In5SnCo4 [P4/mmm, No. 123] by ML-r2SCAN meta-GGA -> cell volume per atom 17.8 Å^3/atom
CdHgGeAsP [P1] by ML-HSEsol -> cell volume per atom 23.6 Å^3/atom
NiCu6In2Zn7La2 [Fmm2, No. 42] by ML-r2SCAN meta-GGA -> cell volume per atom 16.3 Å^3/atom
Au2Pd2Hf8Pu [P222, No. 16] by ML-r2SCAN meta-GGA -> cell volume per atom 20.6 Å^3/atom
TlBiCo6Te8 [Fm-3m] by ML-r2SCAN+rVV10 -> cell volume per atom 22.2 Å^3/atom
PuCs6Te4 [P6_3mc, No. 186] by ML-r2SCAN+rVV10 -> cell volume per atom 51.4 Å^3/atom
TbAsSe4 [P1, No. 1] by ML-r2SCAN+rVV10 -> cell volume per atom 27.4 Å^3/atom
Nb12Zn3Sn [Pmmm] by ML-r2SCAN meta-GGA -> cell volume per atom 17.4 Å^3/atom